Calculated results with some random noise added

At the approximate HSE level, diffusion of boron-site iron via boron vacancies in zinc-blende BN (charge state -3, unpaired electrons: 1) shows a 3D migration energy barrier Em of 4.39 eV. At the approximate HSE level, the B(Ga)-Se(As) complex in GaAs shows a pair binding energy (Fermi energy at the conduction band edge, positive means attraction) of -0.33 eV. At the approximate r²SCAN level, Fe(i) migration in ordered zinc-blende SiGe (charge state 0, unpaired electrons: 2) (remark: The search reached its limit of time before it had tried every likely hop, so a lower path is likelier than usual) shows a 3D migration energy barrier Em of 0.67 eV. According to approximate HSE, the Fe(Ga)-Sn(Ga) complex in GaN has a (0/+) level relative to the valence band maximum of 1.77 eV.